{"compound": "strontium iridium niobium oxide Sr2IrNbO6", "space_group": "C2/m", "method": "ML-DFT-HSE06", "electronic permittivity": 5.54}
{"compound": "potassium rubidium hafnium oxide KRb3Hf5O12", "space_group": "P-1", "method": "ML-HSE06, on the structure from r2SCANh", "electronic permittivity in HSE06": 3.17}
{"compound": "sodium lithium beryllium oxide NaLiBe3O4", "space_group": "I4/m", "method": "ML-DFT-r2SCAN", "electronic permittivity": 2.72}
{"compound": "KBaScWO6", "space_group": "Cc", "method": "ML-DFT-HSE06", "electronic permittivity": 4.30}
{"compound": "gadolinium hafnium oxide Gd8Hf8O27", "space_group": "P-4m2", "method": "ML-DFT-r2SCAN", "electronic permittivity": 4.84}
{"compound": "BaMgZnSbAs", "space_group": "C2/c", "method": "ML-DFT-HSE06", "electronic permittivity": 10.0}
{"compound": "BaBi6P5Cl3O21", "space_group": "P-1", "method": "ML-DFT-HSE06", "electronic permittivity": 3.79}
{"compound": "Al6AsSb5", "space_group": "C2", "method": "ML-DFT-r2SCAN", "electronic permittivity by r2SCAN": 10.0}
{"compound": "ordered BaPtBr5.25Cl0.75", "space_group": "C2/c", "method": "ML-DFT-r2SCAN", "electronic permittivity by r2SCAN": 4.58}
{"compound": "Ag2CdGeSe2S2", "space_group": "C2", "method": "ML-DFT-r2SCAN", "electronic permittivity by r2SCAN": 7.50}
{"compound": "terbium scandium sulfide TbScS3", "space_group": "Pnma", "method": "ML-DFT-r2SCAN", "electronic permittivity": 7.24}
{"compound": "YBi3Mn4O14", "space_group": "R32", "method": "ML-HSE06, on the structure from r2SCAN+rVV10", "electronic permittivity in HSE06": 7.71}
{"compound": "scandium gold sulfide ScAuS3", "space_group": "Ama2", "method": "ML-DFT-HSE06", "electronic permittivity": 7.18}
{"compound": "In2GeTe", "space_group": "I-42d", "method": "ML-DFT-HSE06", "electronic permittivity": 12.8}
{"compound": "CaYGe4N7", "space_group": "P63mc", "method": "ML-DFT-r2SCAN", "electronic permittivity": 5.44}
{"compound": "Ba3Lu2O5S", "space_group": "P4/mmm", "method": "ML-r2SCANh", "electronic permittivity": 4.06}